R-3m CdCN2(11-20) on R-3m Bi2Se3(0001) by ML-r²SCAN+rVV10 -> interface dipole (ID) 0.12 eV
RbH3As4O12 (P1) by ML-DFT-r2SCAN -> electron mass parallel to the c-axis 0.58 m₀